Estimated by a model fitted to DFT

Within ML-estimated r2SCAN+rVV10, Pm-3n Nb3Au(100)/I4/mcm Ba3SiO5(112) (remark: this method failed a lab check: work of separation) is found to have an ideal work of separation (W_sep) of 1.15 J m⁻².

Fm-3m ZrN(100)/F-43m HoNiSb(110) was studied in ML-estimated r2SCAN+rVV10 (remark: this method failed a lab check: work of separation), where its ideal work of separation (W_sep) equals 1.77 J m⁻².